Calculated results with some random noise added

[approximate HSE06] alpha-GaN, zinc at a gallium site next to a fluorine atom at an interstitial site (remark: Zn_Ga–F_i can rearrange into a lower defect; F_i can rearrange into a lower defect): complex binding energy for total charge -1 = 0.37 eV